Estimated by a model fitted to DFT

1. 4H-SiC (space group P63mc), F on C's site next to F on C's site: ML-HSE06 (remark: shallow levels aren't counted) (0/2+) thermodynamic transition level above the valence band edge 2.15 eV